crystal & symmetry & functional & K/μ \\
\hline
Fe8TiSc3Ba2 & Cmce & ML-DFT-r2SCAN & 2.36 \\